Surrogate-model predictions

[ML-estimated HSE06] θ-Al2O3, nearest-neighbour pair of a single Ni atom replacing Al and Ga substituting for Al (remark: shallow levels aren't counted): transition level above valence band (+1/0) = 0.67 eV
[surrogate HSE06] monoclinic ZrO2, nearest-neighbor pair of molybdenum at a zirconium site and carbon on the oxygen site (remark: shallow levels aren't counted): -1/-2 transition level relative to the CBM (downward) = 0.82 eV